SrIn2TiO6 (Cmcm) was studied in ML-r2SCAN, where its formation energy equals -2.55 eV per atom.